Predictions of a model fitted to DFT for possibly hypothetical materials (not simulated directly).

| compound | space group | system | method | remark | result |
|---|---|---|---|---|---|
| Fm-3m AgBr(100) on F-43m ScNiSb(110) | - | - | ML-r2SCAN+rVV10 | this method failed a lab check | work of separation per unit area 1.39 J m⁻² |
| monoclinic Y2O4 | #12 | iodine at the oxygen position (I_O) | ML-r2SCAN with HSE06 band edges | further charges may be stable | ε(0/-1) − Ev 2.92 eV |
| amorphous boron silicon zirconium oxynitride (B0.39Si0.35Zr0.26O0.722N0.722) | - | - | ML-r2SCAN+rVV10 | a learned potential made the glass | density 3.37 g/cm³ |
| orthorhombic tin sulfide Sn3S5 | #62 | - | ML-HSE06 | - | electronic dielectric constant 7.70 |
| film of W2C(101) on As2Se3(010) | - | - | ML-r2SCAN+rVV10 with HSE06 band edges | this method failed a lab check | Schottky barrier to the conduction band 1.31 eV |
| InAlN (In fraction 0.3125)–Mg0.3125Cd0.25Zn0.4375O heterointerface (substrate: ZnO(0001)) | - | - | ML-HSE06+SOC | this method failed a lab check | valence-band offset (In0.3125Al0.6875N minus Mg0.3125Cd0.25Zn0.4375O) 0.08 eV |
| a-Te0.62Al0.27Fe0.11 | - | - | ML-r2SCAN | a learned potential made the glass | static dielectric constant ε0 14.9 |
| (100) orthorhombic gold tungsten sulfide Au2WS6 surface | #19 | from the bulk band edges | ML-r2SCAN | - | ionization potential 5.81 eV |
| RaSrHfSnO6 | F-43m | - | ML-r2SCAN | - | average electron effective mass 0.34 m_0 |
| Ca8Gd15CuO32 | C2/m | - | ML-r2SCAN | - | electronic dielectric permittivity εel (r2SCAN meta-GGA) 4.09 |
| Nb3Ga on amorphous Al2O3 | - | - | ML-r2SCAN | a learned potential made the glass | unrelaxed work of separation 1.62 J m⁻² |
| CaTiN2 | Pmmn | (001) surface, from the bulk band edges | ML-r2SCAN | - | ionization potential 3.04 eV |
| amorphous La62Al24Si14 oxide | - | - | ML-r2SCAN | a learned potential made the glass | formation energy -3.46 eV/atom |
| hexagonal PtBi intermetallic | #194 | - | ML-r2SCAN | - | intrinsic resistivity at 300 K 12.8 μΩ·cm |
| cubic YTi intermetallic | #221 | - | ML-r2SCAN | - | intrinsic resistivity at 300 K 100 μΩ·cm |
| orthorhombic ErIrMg3 intermetallic | #62 | - | ML-r2SCAN | - | B0 69 GPa |
| BaZnBi2 | I4/mmm | - | ML-r2SCAN | - | B0 35.0 GPa |
| rhombohedral cobalt manganese telluride CoMnTe2 | #160 | neutral vacancy on the tellurium sublattice (V_Te), Te-rich conditions | ML-r2SCAN+rVV10 | - | defect formation enthalpy ΔHf 2.65 eV |
| (11-20) rhombohedral copper scandium indium phosphide CuScIn26P26 surface | #160 | - | ML-r2SCAN+rVV10 | - | surface energy per unit area 0.83 J m⁻² |
| tetragonal barium cobalt sulfide BaCo2S3 | #92 | selenium at the sulfur position (Se_S), growth conditions giving the lowest defect formation energy | ML-r2SCAN with HSE06 band edges | further charges may be stable | E_form (EF at midgap) 0.22 eV |
| NiPt | Pnma | - | ML-r2SCAN | - | bare plasma frequency ωpl 4.94 eV |
| AgTa0.25Nb0.75O3/KNbO3 on LaInO3(001) | - | - | an ML model of a dielectric-dependent hybrid+SOC | this method failed a lab check | conduction-band offset (KNbO3 minus AgTa0.25Nb0.75O3) -0.13 eV |
| amorphous Ge0.9Si0.1O1.75N0.44/Si interface | - | - | ML-r2SCAN with hybrid band edges | a learned potential made the glass; this method failed a lab check | electron barrier height 0.62 eV |
| amorphous SiO2/HfO2 with an oxide layer of 75% Ta and 25% La | - | - | ML-r2SCAN | a learned potential made the glass; this method failed a lab check; the HfO2 is largely crystalline | Vth change -0.264 V |